Estimates, from a fitted model

# ML-estimated Young's modulus [GPa]; ML-estimated thermal conductivity [W/(m K)]; ML-estimated volume per atom [Å^3]; ML-estimated bulk modulus [gigapascals]; ML-estimated energy of formation [eV/atom]
Ag2Mg3: 65, 90, 19.36, 59, -0.15
Te0.03W0.97O2: 256, 13, 11.22, 248, -2.0
Ce11Sn10: 76, 2.1, 30.6, 58, -0.8
Fe4HfPd4: 178, 21, 14.31, 171, -0.33
BGe2S: 87, 24, 18.13, 44.3, -0.28
Co2HfO2: 230, 9, 11.14, 197, -1.9
TiFeSb: 147, 12, 17.56, 114, -0.45
Ti0.54Ta0.22Mn0.06V0.18N: 389, 12, 9.82, 278, -1.5
I41md SmGa0.21Al0.84As0.96: 108, 3.6, 22.4, 76, -1.0
C6H8AgO3: 17.3, 1.6, 9.65, 13.5, -0.30
Co3EuF12Ti: 79, 1.5, 12.86, 71, -3.0
Fe0.97Ni0.03 (No. 229): 199, 70, 11.84, 157, 0.01
C5HoTaTiVZr: 370, 13, 11.84, 220, -0.78
GdP6: 83, 3.6, 20.2, 57, -0.56
Eu2Fe4Ga2O15Rb6: 77, 2.7, 16.54, 69, -2.2
Br2CrIn5Se: 37.1, 1.0, 27.0, 32.2, -0.49